Machine-learning estimates, not calculations

When the Ti–Mo complex (Ti_{Hf}–Mo_{Hf}) in monoclinic HfO2 (space group P2_1/c, No. 14) is calculated with ML-predicted hybrid DFT (HSE06), the binding energy Eb for EF at the CBM (isolated defects minus complex) is -0.6 eV.

We ran ML-predicted hybrid DFT (HSE06) on the Pd–H complex (Pd_{Si}–H_{C}) in 4H-SiC and found that its binding energy Eb for EF at the CBM (isolated defects minus complex) is 0.02 eV.